Estimated by a model fitted to DFT

## monoclinic HfO2 (space group P21/c), Sn on Hf's site next to interstitial Ni
estimated HSE06 results
complex binding energy for total charge +3: 0.14 eV